Estimates only: a machine-learned model predicted what each named method would give, and no value below is a calculation or measurement. Some random noise has been added.

At the ML-r2SCAN level, the relaxed adhesion energy (work per area to split the interface, minimized over which surface keeps the impurity) for anti-CdI2-type Ta2C(01-12) covered first with 6.6 O atoms per square nanometre and then with Ru(0001) (remark: not checked against measurements) is 2.24 J/m².
Applied to Cu(111) bonded to Ti-ended 211 MAX-type Ti2SC(0001) with F at 0.33 monolayer coverage in between (remark: this method has passed no lab check, and failed one on pairs that react), ML-r2SCAN+rVV10 gives the interfacial work of separation as 1.3 J/m².
With exchange and correlation described by ML-HSE06, the neutral-state binding energy for one Cu atom in place of a host Sn atom and one Re atom in place of a host Sn atom on neighbouring sites in SnO2 (P42/mnm) is about 2.0 eV.
The entry for vanadium at an interstitial site at the buried interface of Ta2Ni-covered Si(001) (remark: an idealized interface) records the ML-r2SCAN segregation energy as -1.7 eV.
Method: ML-HSE06; property: pair dissociation energy (energy needed to split the neutral pair into isolated neutral defects); structure: one B atom in place of a host Zn atom and the Si_Se substitutional defect side by side in zinc-blende ZnSe; value: 2.5 eV.
The short answer is that the ML-HSE06 defect-pair binding energy for a defect pair in SiGe with interstitial O next to one Pt atom in place of a host Ge atom (remark: all defects neutral) is 0.7 eV.
If you need the pair binding energy (energy of the isolated neutral defects minus that of the neutral pair) for a defect pair in zinc-blende CdTe with an extra Na atom between lattice sites next to an interstitial Cl atom, ML-HSE06 gives 1.61 eV.
If you need the impurity-modified work of separation for the Fe(110)/NiGe(011) (MnP structure) junction incorporating B at an areal density of 12.2 nm^-2 (remark: this method has passed no lab check, and failed one on pairs that react), ML-r2SCAN+rVV10 gives 2.6 J/m2.
Applied to W on the Ge sublattice next to Li on a host lattice site in germanium, ML-HSE06 gives the association energy (energy released on pairing, with all species neutral) as 1.7 eV.
